# Values estimated by a neural network (not first-principles results)

[ML-r2SCAN, quasi-harmonic to first order] CaYSi2 (space group Pmmn): mean linear thermal expansion at 300 K by r2SCAN = 11.5 10⁻⁶/K
[ML-r²SCAN] K3Ba2NpO6 (space group C2/m): mean linear thermal expansion at 300 K = 16.8 ppm/K
[ML-r²SCAN] Sc2AlGaN4 (space group P-1): mean linear thermal expansion at 300 K = 5.1 ppm/K
[ML-r²SCAN] Ta5InCo6Ge2 (space group P4/mmm): mean linear thermal expansion at 300 K = 7.4 ppm/K
[ML-r²SCAN] pabstite (BaSnSi3O9): mean linear thermal expansion at 300 K = 2.6 ppm/K
[ML-r²SCAN] CaMg7Si4 (space group P212121): mean linear thermal expansion at 300 K = 15.6 ppm/K
[ML-r²SCAN] HfAgGe (space group I4/mmm): mean linear thermal expansion at 300 K = 11.7 ppm/K
[ML-r2SCAN+rVV10, quasi-harmonic to first order] La2ClTe (space group Cmcm): mean linear thermal expansion at 300 K by r2SCAN = 13.2 10⁻⁶/K